Estimates, from a fitted model

compound | ML-estimated forbidden gap [eV]
barium nitride (Ba3N2): 0.82
Ta11.7Nb0.3O29: 4.09
SrTaPO2: 1.27
BaKAsS4: 2.93
As2CoS: 0.56
copper(II) gallate (CuGa2O4): 2.66
Gd2Se0.92S0.08O2: 3.62
cubic Cs2RbBr6 (No. 225): 2.59
monoclinic Nd0.92Rh0.08Cd4Eu3O10 (No. 8): 2.90
ErFeS3: 0.79
Ba3Ge0.46Bi2.54Se8: 0.87
Na2Eu2Ti3O10: 2.92
Ba3Ga2Ge6O18: 4.67
Sm3S5: 2.59
manganese dihydride (MnH2): 2.95
Ce4ScBiS9 (P41212): 1.29